Machine-learning estimates, not calculations

Calculations on the cubic LaH2(110)/tetragonal Sr2TiO4(001) interface with estimated r2SCAN+rVV10 (remark: this method failed a lab check: work of separation) yield a work per unit area to separate the interface into two free surfaces of 1.3 J/m². Calculations on the V-terminated V3Si(111) (A15 type)/Rh(001) interface with estimated r2SCAN+rVV10 (remark: this method has passed no lab check, and failed one on pairs that react) yield a reversible work per unit area to separate the interface into two free surfaces of 5.7 J/m². With estimated r2SCAN+rVV10, we obtain for the cubic YN(100)/monoclinic BiVO4(010) interface a work per unit area to separate the interface into two free surfaces of 1.4 J/m². Calculations on the monoclinic Ni5Ge3(110)/cubic BP(111)B interface with estimated r2SCAN+rVV10 (remark: this method failed a lab check: work of separation) yield a work per unit area to separate the interface into two free surfaces of 3.1 J/m². With estimated r2SCAN+rVV10, we obtain for the B2 NdCd(100)/cubic MgAu(111) interface a work per unit area to separate the interface into two free surfaces of 2.6 J/m². With estimated r2SCAN+rVV10, we obtain for the cubic Ir(110)/hexagonal Zr5Si3(0001) interface a work per unit area to separate the interface into two free surfaces of 6.2 J/m². Calculations on the cubic V3Sb(111)/monoclinic MnPS3(001) interface with estimated r2SCAN+rVV10 (remark: this method failed a lab check: work of separation) yield a work per unit area to separate the interface into two free surfaces of 2.5 J/m². Calculations on the rhombohedral RbTmO2(0001)/cubic Rb2PtCl6(111) interface with estimated r2SCAN+rVV10 yield a work per unit area to separate the interface into two free surfaces of 0.5 J/m². With estimated r2SCAN+rVV10, we obtain for R-3 Ba2BiSbO6(11-20) on Pm-3m CsPbF3(110) a work per unit area to separate the interface into two free surfaces of 0.6 J/m². Calculations on the orthorhombic YGe3(010)/orthorhombic Rh2S3(100) interface with estimated r2SCAN+rVV10 (remark: this method failed a lab check: work of separation) yield a work per unit area to separate the interface into two free surfaces of 2.8 J/m². With estimated r2SCAN+rVV10, we obtain for Fm-3m HfO2(111) on Pbam Pb3O4(110) a work per unit area to separate the interface into two free surfaces of 0.7 J/m². Calculations on P63mc GaN(10-10) on R-3 CaSnO3(01-12) with estimated r2SCAN+rVV10 yield a work per unit area to separate the interface into two free surfaces of 1.4 J/m². Calculations on the MgCu2-type NdPt2(110)/cubic AlP(110) interface with estimated r2SCAN+rVV10 (remark: this method failed a lab check: work of separation) yield a work per unit area to separate the interface into two free surfaces of 2.3 J/m². With estimated r2SCAN+rVV10, we obtain for the CsCl-type VTc(110)/trigonal CuScS2(11-20) interface (remark: this method failed a lab check: work of separation) a work per unit area to separate the interface into two free surfaces of 2.4 J/m². With estimated r2SCAN+rVV10, we obtain for the cubic MgAu(111)/cubic LaPb3(111) interface a work per unit area to separate the interface into two free surfaces of 1.5 J/m². Calculations on the hexagonal Hf5Al3N(10-10)/cubic Mo3Ge(110) interface with estimated r2SCAN+rVV10 yield a work per unit area to separate the interface into two free surfaces of 4.3 J/m². With estimated r2SCAN+rVV10, we obtain for the orthorhombic perovskite SrNbO3(010)/cubic SrPd2(100) interface a work per unit area to separate the interface into two free surfaces of 2.1 J/m². With estimated r2SCAN+rVV10, we obtain for the orthorhombic PtGe2(110)/cubic MgAl2O4(100) interface (remark: this method failed a lab check: work of separation) a work per unit area to separate the interface into two free surfaces of 1 J/m². With estimated r2SCAN+rVV10, we obtain for C2/m CuAl(001) on Fd-3m PrPt2(100) a work per unit area to separate the interface into two free surfaces of 3.4 J/m². With estimated r2SCAN+rVV10, we obtain for Fm-3m LaP(100) on R-3m KNdS2(10-14) a work per unit area to separate the interface into two free surfaces of 1.1 J/m². Calculations on the cubic HfRu(110)/cubic antiperovskite Sr3BiN(110) interface with estimated r2SCAN+rVV10 (remark: this method failed a lab check: work of separation) yield a work per unit area to separate the interface into two free surfaces of 1 J/m². With estimated r2SCAN+rVV10, we obtain for the tetragonal CuInSe2(101)/trigonal TiS2(0001) interface a work per unit area to separate the interface into two free surfaces of 0.3 J/m². With estimated r2SCAN+rVV10, we obtain for the cubic LaNi2(100)/cubic Rb2TeCl6(100) interface (remark: this method failed a lab check: work of separation) a work per unit area to separate the interface into two free surfaces of 2.5 J/m². Calculations on the hexagonal close-packed Lu(0001)/orthorhombic Mg2SiO4(100) interface with estimated r2SCAN+rVV10 (remark: this method failed a lab check: work of separation) yield a work per unit area to separate the interface into two free surfaces of 1.5 J/m².